Estimated by a model fitted to DFT

Formula  Symmetry  System  Functional  Remark  (-5/-6) defect level above the top of the valence band [eV]
HfO2  Pca21  O on Hf's site next to W on Hf's site  ML-predicted hybrid DFT (HSE06)  shallow levels aren't counted  5.52